These calculated values have been blurred a little, so none is exact

compound  symmetry  case  theory  remark  result
polar orthorhombic HfO2  -  single O vacancy as a nearest neighbour of substitutional Sr on the Hf site  approximate HSE06  the host may rearrange around Sr_Hf–v_O(+2)  transition level above valence band (+2/0) 1.11 eV
Al2O3  R-3c  interstitial Ar diffusion, corundum, charge 0  approximate HSE06  The lowest form's or the saddle's largest moves, in the smaller cell and then in HSE06, add up to over 0.8 Å, so HSE06's value is less sure  activation energy for migration (within the (0 0 1) plane) 1.36 eV
alpha-quartz SiO2  -  Sn at a site normally held by Si next to a single K interstitial  approximate HSE06  the host may rearrange around Sn_Si–K_i(-1)  (+1/-1) level measured from the valence band maximum 4.14 eV
4H-SiC  -  O_i defect and the N interstitial on neighbouring sites  approximate HSE06  N_i–O_i can rearrange into a lower defect; at or just beyond a band edge in HSE06  -1/-3 level below the conduction band minimum 0.15 eV
monoclinic ZrO2  P21/c  complex of Hf substituting for Zr and N on the O site  approximate HSE06  -  binding energy when E_F lies at mid-gap -0.08 eV
α-GaN  -  In_Ga substitutional defect directly beside Be occupying one Ga site  approximate HSE06  -  binding energy (positive if they attract) (between neutral defects) 0.43 eV
HfZrO4  Pc  Y atom occupying a Zr site beside N replacing an O atom, an ordered alloy  approximate HSE06  -  depth of the 0/-2 level below the CBM 3.5 eV
silicon  -  Zn at a site normally held by Si and a single Sn atom replacing Si side by side  approximate HSE06  -  (-1/-2) level measured from the valence band maximum 1.58 eV
zinc-blende GaAs  -  Ga_As-Li_i pair  approximate HSE06  -  binding energy of the complex formed via Ga_As(0) + Li_i(+1) → Ga_As–Li_i(+1) 0.14 eV
beta-Ga2O3  C2/m  Li on Ga's site next to S on O's site  approximate HSE06  -  energy gain upon Li_Ga(0) + S_O(+2) → Li_Ga–S_O(+2) 4.17 eV
wurtzite AlN  P63mc  Be substituting for Al paired with Mg on the Al site  approximate HSE06  -  binding energy evaluated at the conduction band's bottom -0.18 eV